Surrogate-model predictions

Crystal; Symmetry; Case; Functional; Result
hexagonal La2O3; -; Al_La-Be_La pair; ML-predicted HSE06; binding energy (positive if they attract) (Al_La(-1) + Be_La(-2) → Al_La–Be_La(-3)) 0.23 eV
Hf0.5Zr0.5O2 in hafnia's polar orthorhombic form, with Hf and Zr in alternate (001) planes; -; nearest-neighbor pair of a missing O atom and Li at a Zr site; ML-estimated HSE06; fixed-charge binding energy for Li_Zr(-3) + v_O(0) → Li_Zr–v_O(-3) 0.19 eV
ferroelectric orthorhombic HfO2; -; Fe_Hf substitutional defect immediately neighbouring B substituting for Hf; ML-HSE06; stabilization energy of the pair in B_Hf(-3) + Fe_Hf(-2) → B_Hf–Fe_Hf(-5) -0.43 eV
diamond cubic Si; Fd-3m; Ag at a site normally held by Si and an interstitial F atom on neighbouring sites; ML-HSE06; binding energy, neutral complex from neutral partners 1.47 eV
4H-silicon carbide; -; pair made of a vanadium interstitial and C-site Mg; surrogate HSE06; binding energy (positive if they attract) (Fermi level at the conduction band's bottom) 1.19 eV
α-Al2O3; -; Y_Al substitutional defect next to an interstitial Be atom; ML-HSE06; stabilization energy of the pair in Y_Al(0) + Be_i(0) + 2 e⁻ → Y_Al–Be_i(-2) 0.58 eV
alpha-quartz SiO2; -; extra Na atom between lattice sites directly beside interstitial N; estimated HSE06; binding energy for N_i(+2) + Na_i(+1) → N_i–Na_i(+3) -1.6 eV
wurtzite AlN; -; one Ti atom in place of a host Al atom next to In on the Al sublattice; ML-predicted HSE06; neutral complex dissociation energy 0.03 eV
m-ZrO2; -; substitutional Ga on the Zr sublattice paired with a W_Zr substitution; surrogate HSE06; fixed-charge binding energy for Ga_Zr(-1) + W_Zr(+2) → Ga_Zr–W_Zr(+1) 0.74 eV
α-GaN; -; vacancy on the Ga site beside La in place of one Ga atom; surrogate HSE06; binding energy (attraction positive) for La_Ga(0) + v_Ga(-2) → La_Ga–v_Ga(-2) 0.97 eV
germanium; -; Te at a site normally held by Ge immediately neighbouring Bi substituting for Ge; ML-predicted HSE06; binding energy (positive if they attract) (between neutral defects) 0.33 eV